Properties predicted by machine learning for real and hypothetical materials

Formula, Method, Remark, Result
"AlGaAs (81.25% Al)/Zn₀.₉₃₇₅Mg₀.₀₆₂₅S₀.₃₁₂₅Se₀.₆₈₇₅ interface, strained to GaAs (001)", ML-HSE06+SOC, this method failed a lab check, conduction band offset E_c(Zn₀.₉₃₇₅Mg₀.₀₆₂₅S₀.₃₁₂₅Se₀.₆₈₇₅) − E_c(Al₀.₈₁₂₅Ga₀.₁₈₇₅As) -0.20 eV
GaAs0.3125Sb0.6875/In0.0625Al0.9375As0.125Sb0.875 on GaSb(001), ML-HSE06+SOC, this method failed a lab check, conduction band offset E_c(In₀.₀₆₂₅Al₀.₉₃₇₅As₀.₁₂₅Sb₀.₈₇₅) − E_c(GaAs₀.₃₁₂₅Sb₀.₆₈₇₅) 0.77 eV
"AlAsP (6.25% P)/In₀.₃₁₂₅Al₀.₆₈₇₅As₀.₃₇₅P₀.₆₂₅ interface, strained to GaAs (001)", ML-HSE06+SOC, this method failed a lab check, conduction band offset E_c(In₀.₃₁₂₅Al₀.₆₈₇₅As₀.₃₇₅P₀.₆₂₅) − E_c(AlAs₀.₉₃₇₅P₀.₀₆₂₅) 0.01 eV
"Hg₀.₆₂₅Zn₀.₃₇₅S₀.₈₁₂₅Te₀.₁₈₇₅/GaAs interface, strained to GaAs (001)", ML-HSE06+SOC, this method failed a lab check, conduction band offset E_c(GaAs) − E_c(Hg₀.₆₂₅Zn₀.₃₇₅S₀.₈₁₂₅Te₀.₁₈₇₅) 0.90 eV
"InGaAs (43.75% In)/AlAsSb (31.25% Sb) interface, strained to GaAs (001)", ML-HSE06+SOC, this method failed a lab check, conduction band offset E_c(AlAs₀.₆₈₇₅Sb₀.₃₁₂₅) − E_c(In₀.₄₃₇₅Ga₀.₅₆₂₅As) 0.40 eV
"AlPSb (81.25% Sb)/InAlSb (75% In) interface, strained to In₀.₆₂₅Al₀.₃₇₅Sb (001)", ML-HSE06+SOC, this method failed a lab check, conduction band offset E_c(In₀.₇₅Al₀.₂₅Sb) − E_c(AlP₀.₁₈₇₅Sb₀.₈₁₂₅) -0.02 eV
"GaAsP (50% P)/GaAsP (43.75% P) interface, strained to Hg₀.₃₁₂₅Zn₀.₆₈₇₅S₀.₉₃₇₅Se₀.₀₆₂₅ (110)", ML-HSE06+SOC, this method failed a lab check, conduction band offset E_c(GaAs₀.₅₆₂₅P₀.₄₃₇₅) − E_c(GaAs₀.₅P₀.₅) -0.01 eV
In0.1875Ga0.8125Sb/InAs on Al0.875Ga0.125Sb(001), ML-HSE06+SOC, this method failed a lab check, conduction band offset E_c(InAs) − E_c(In₀.₁₈₇₅Ga₀.₈₁₂₅Sb) -0.77 eV